Every entry in this file is a machine-learned estimate of what the listed functional would return, not a calculated or measured result. Some random noise has been added.

Our surrogate r2SCAN estimate of the relaxed work of separation (cost per unit area of detaching the film, with the impurity on the more favourable face) for a layer of NiAl(110) on a substrate of Si-terminated CoSi(111) with Cl at a coverage of 0.18 ML sandwiched between them (remark: not checked against measurements) is 1.2 J/m2.
According to surrogate HSE06, the binding energy of the complex (neutral pair from neutral constituents, positive = bound) for interstitial Co next to interstitial Zr in cubic Y2O3 (Ia-3) equals 2.04 eV.
The predicted binding energy (positive if they attract) (between neutral defects) for Re on B's site next to Sb on As's site in cubic BAs (F-43m), using surrogate HSE06, is -0.14 eV.
For a cobalt–iron defect pair (Co_i–Fe_i) in cubic Cu2O (Pn-3m), the Eb (neutral defects, > 0 is attractive) expected from surrogate HSE06 is 1.57 eV.
Surrogate r2SCAN | the In(101)/tetragonal zirconia-structured HfO2(101) interface with 3.6e14 O atoms per square centimetre (remark: not checked against measurements) | interfacial work of separation (both surfaces relaxed, impurity retained by the one that binds it more strongly) | about 0.88 J/m2
When the Au_i-S_i complex in α-Ge is treated with surrogate HSE06, the binding energy Eb (positive if bound) for neutral pair from neutral constituents is 1.2 eV.
For a film of Sn(100) on PdCoO2(01-12) with Si at a dose of 1.2e15 cm^-2 at the interface (remark: this method has passed no lab check, and failed one on pairs that react), the work of separation (relaxed, with the impurity staying on whichever surface gives the lower energy) expected from surrogate r²SCAN+rVV10 is 1.25 J/m2.
According to surrogate HSE06, the binding energy (positive if they attract) (between neutral defects) for the Sc_{Si}-Hf_{Si} associate in zinc-blende SiGe (ordered mixed crystal) equals 0.29 eV.
Density functional theory with surrogate r²SCAN+rVV10 puts the interfacial work of separation (both surfaces relaxed, impurity retained by the one that binds it more strongly) for Ta2O5(100) covered first with 13.1 Cl atoms per square nanometre and then with Sb(0001) (remark: this method failed a lab check: a work of adhesion's change between two substrates) at about 0.2 J/m2.
